# Neural-network predictions

| crystal | symmetry | method | remark | highest-frequency Γ mode without LO–TO splitting [1/cm] |
|---|---|---|---|---|
| Gd2Ge2O7 | P-1 | ML-r²SCAN | without LO-TO splitting | 866 |
| Ti2TeS6 | P-31m | ML-r2SCAN+rVV10 | without LO-TO splitting | 358 |
| rubidium calcium fluoride (Rb6CaF8) | Fm-3m | ML-r²SCAN | without LO-TO splitting | 361 |
| ordered Mg0.5Zn0.5GeO3 | P2_1 | ML-r²SCAN | without LO-TO splitting | 867 |